Neither calculated nor measured, every value below is a machine-learned model's estimate of what the named method would find. Some random noise has been added.

Note on Ru(0001)/CrB-type TaB(111) with a sheet density of 9.8e14 Ti atoms per cm² between film and substrate (remark: this method has passed no lab check, and failed one on pairs that react): interfacial work of separation with estimated r2SCAN+rVV10 is 5.3 J/m2.
Note that the estimated r2SCAN dopant segregation energy (best interface site relative to the semiconductor interior, negative if the interface is preferred) for the W_i defect placed at the Ta2B-on-Si(001) interface (remark: an idealized interface) is -2.6 eV.
With the estimated r2SCAN functional, the segregation energy (final minus initial energy as the dopant leaves the semiconductor interior for the best interface site) for substitutional Bi located at the Ge(001)/Er3Si5 boundary (remark: an idealized interface) works out to -1.2 eV.
The estimated HSE06 prediction for the defect-defect binding energy of the 1NN complex of C at an interstitial site with a single Sn atom replacing Ge in SiGe (remark: all defects neutral) is about 0.5 eV.
As for the Ca(001)/rhenium diboride-type ReB2(11-20) interface with H at an areal density of 3.6 nm^-2 (remark: not checked against measurements), the impurity-modified work of separation with estimated r2SCAN comes out at about 2.7 J/m².
In the estimated HSE06 description of the first-neighbour pair formed by P on the Ge sublattice and one S atom in an interstitial position in SiGe (F-43m), the binding energy (cost of moving the two defects far apart, all species neutral) is about 0.8 eV.
The value we adopt for the estimated HSE06 neutral-pair binding energy (positive when the pair is more stable than its separate neutral parts) of interstitial Ta in the first coordination shell of the Ta_i defect in germanium is 1.8 eV.
We consider AlN containing Al at an interstitial site and the Re_Al substitutional defect as nearest neighbours, for which the estimated HSE06 binding energy (separated minus paired, all defects neutral) is about 0.3 eV.
For Ta at a site normally held by Si paired with the Hf_i defect at nearest-neighbour distance in SiGe (F-43m), we find the estimated HSE06 neutral-pair binding energy to be 1.3 eV.
Using estimated r2SCAN+rVV10, we find that the interfacial work of separation (both surfaces relaxed, impurity retained by the one that binds it more strongly) for the AgMg(110)/CuAl2-type W2B(101) boundary decorated with O at 11.5 atoms per nm² (remark: this method has passed no lab check, and failed one on pairs that react) is 2.9 J/m².
The short answer is that the estimated r2SCAN segregation energy (dopant energy at the best interface site minus that inside the semiconductor) for a single Pt interstitial where Sn meets SiGe(001) (remark: an idealized interface) is -1.6 eV.
Here the pair binding strength (energy by which the neutral pair lies below its separate neutral constituents) for the 1NN complex of H substituting for Ge with one Pd atom in place of a host Ge atom in Ge (Fd-3m) is given by estimated HSE06 as 1.6 eV.
The estimated HSE06 value of the cluster binding energy (isolated neutral vacancy and dopants minus the neutral cluster) for the ZnC3V cluster in silicon is 3.31 eV.
[estimated r2SCAN] The segregation energy (dopant energy at the best interface site minus that inside the semiconductor) for the Li_i defect at the boundary between Si(111) and a film of ZrW2 (remark: an idealized interface) is 0.2 eV.
Within the estimated HSE06 approximation, the binding energy for substitutional H on the O site and one Co atom in place of a host Hf atom on neighbouring sites in HfO2 (Pca21) (remark: all defects neutral) takes the value 1.4 eV.
In estimated HSE06, the pair binding energy (neutral charge states, negative if unbound) associated with Pd substituting for Ge with the Li-on-Ge substitution as its nearest neighbour in SiGe (F-43m) is 0.50 eV.
For a system consisting of the interface between Ag(001) and IrO2(101) (rutile structure) containing 13.3 atoms/nm² of Cr (remark: not checked against measurements), the estimated r2SCAN relaxed separation energy per unit area is 2.0 J/m².
For β-Si3N4 with an extra Al atom between lattice sites sitting right next to an extra Au atom between lattice sites, the estimated HSE06 association energy (energy released on pairing, with all species neutral) is 2.6 eV.
